Values estimated by a neural network for known or invented materials (not simulated directly)

ML-r2SCAN+rVV10 run on h-YInO₃ (101̄0)/cubic germanium (110) (remark: this method failed a lab check) finished: work of separation W_sep = 1.38 J/m^2